Crystal	Space group	Case	Functional	Result
Mg4HgCd4S9	P3m1	-	ML-HSE06	ε_∞ 4.7
Hf2MoS6	P42/mnm, no. 136	(110) surface plane	ML-r²SCAN	E_surf 0.4 J/m²